The numbers that follow are not calculations or measurements: all are machine-learned estimates of what the specified method would give. Some random noise has been added.

According to surrogate r2SCAN+rVV10, the work of separation for the nickel monoaluminide (110)/α-MoB-structured tungsten monoboride (110) junction incorporating 0.33 ML of carbon (remark: this method has passed no lab check, and failed one on pairs that react) equals about 3.1 J/m2.
The entry for the rhodium(111)/X1 oxyorthosilicate-structured lanthanum oxyorthosilicate (100) stack with 9.5 silicon atoms per square nanometre between the layers (remark: not checked against measurements) records the surrogate r2SCAN meta-GGA separation energy per unit area (after relaxation, impurity kept on the side that minimizes the energy) as 1.1 J/m2.
Question: For indium(101) on aluminium diboride-structured magnesium diboride (10-11) with an amount of hydrogen equivalent to 0.29 ML trapped beneath the film (remark: not checked against measurements), what is the work of separation in surrogate r2SCAN meta-GGA? Answer: 0.67 J/m2.
Result for the interface between gold(111) and rhenium trioxide-structured rhenium trioxide (110) containing fluorine at a dose of 6.3e14 cm^-2 (remark: not checked against measurements), surrogate r2SCAN meta-GGA level, interfacial work of separation: 0.20 J/m2.
Modelling iridium(001) on rock salt-structured lithium fluoride (110) with 3.0 atoms of hydrogen per square nanometre trapped beneath the film (remark: this method failed a lab check: a work of adhesion's change between two substrates) with surrogate r2SCAN+rVV10, one finds that the relaxed separation energy per unit area is 0.7 J/m2.
The relaxed work of adhesion obtained with surrogate r2SCAN meta-GGA for silver(111)/orthorhombic perovskite-structured lanthanum scandate (001) with hydrogen at 10.7 atoms per nm² between film and substrate (remark: not checked against measurements) is 0.3 J/m2.
The surrogate r2SCAN+rVV10 functional places the interfacial work of separation (both surfaces relaxed, impurity retained by the one that binds it more strongly) for an interface holding 5.1e14 sulfur atoms per square centimetre between iridium(111) and anti-CdI2-structured tantalum hemicarbide (0001) (remark: this method has passed no lab check, and failed one on pairs that react) at 1.4 J/m2.
The surrogate r2SCAN meta-GGA number for the relaxed separation work of tungsten(110) deposited over chlorine at an areal density of 7.2 nm^-2 on CrB-structured niobium monoboride (010) (remark: not checked against measurements) is 0.21 J/m2.
Next is the molybdenum(110)-on-Ti-terminated tetragonal perovskite-structured lead titanate (100) interface carrying 7.7e14 nitrogen atoms per square centimetre (remark: this method failed a lab check: a work of adhesion's change between two substrates), where surrogate r2SCAN+rVV10 puts the separation energy per unit area (after relaxation, impurity kept on the side that minimizes the energy) at 1.3 J/m2.
For an overlayer of gallium(010) on fluorite-structured nickel disilicide (110) with 7.8 chromium atoms per square nanometre at the buried interface (remark: this method has passed no lab check, and failed one on pairs that react), the interfacial work of separation (both surfaces relaxed, impurity retained by the one that binds it more strongly) expected from surrogate r2SCAN+rVV10 is 3.0 J/m2.
The entry for an overlayer of platinum(001) on rutile-structured ruthenium dioxide (110) with 2.0e14 chlorine atoms per square centimetre at the buried interface (remark: this method has passed no lab check, and failed one on pairs that react) records the surrogate r2SCAN+rVV10 film-substrate work of separation (including relaxation, with the impurity remaining on the surface where it is more stable) as about 1.2 J/m2.
The surrogate r2SCAN+rVV10 data give the relaxed separation energy per unit area for ruthenium(0001) on Zr-terminated orthorhombic perovskite-structured calcium zirconate (010) with fluorine at 0.80 monolayer coverage between them (remark: this method failed a lab check: a work of adhesion's change between two substrates) as about 1.7 J/m2.
For the relaxed adhesion energy (work per area to split the interface, minimized over which surface keeps the impurity) of an interface holding 5.1e14 hydrogen atoms per square centimetre between titanium nitride (001) and alumina(0001) (corundum type) (remark: not checked against measurements), surrogate r2SCAN meta-GGA yields about 0.0 J/m2.
Turning to the nickel(001)/indium oxide (110) (bixbyite type) interface with 12.4 atoms of fluorine per square nanometre (remark: not checked against measurements), the surrogate r2SCAN meta-GGA film-substrate work of separation (including relaxation, with the impurity remaining on the surface where it is more stable) amounts to about 0.60 J/m2.
Method: surrogate r2SCAN+rVV10; property: relaxed work of adhesion; structure: the niobium(110)/B-terminated CuAl2-structured ditantalum boride (001) interface with 6.0e14 zirconium atoms per square centimetre (remark: this method has passed no lab check, and failed one on pairs that react); value: 2.81 J/m2.
Surrogate r2SCAN+rVV10 | the silver(111)-on-anti-rutile-structured dititanium nitride (101) interface carrying 9.7e14 nitrogen atoms per square centimetre (remark: this method has passed no lab check, and failed one on pairs that react) | work of separation (relaxed separated slabs minus the joined interface, per unit area, with the impurity on its preferred side) | 1.5 J/m2
The predicted work of separation (relaxed, with the impurity staying on whichever surface gives the lower energy) for the copper(111)/calcium hexaboride-structured yttrium hexaboride (111) junction incorporating 6.9 atoms/nm² of nitrogen (remark: this method has passed no lab check, and failed one on pairs that react), using surrogate r2SCAN+rVV10, is about 1.4 J/m2.
